ML estimates for materials that may not exist (not calculations):

formula  symmetry  case  theory  migration barrier [eV]
francium silver iodide (Fr2AgI3)  P-3m1  Ag hopping between interstitial positions, ion charge: 1, path: the easiest  ML-r²SCAN+rVV10 on a learned potential's paths  0.27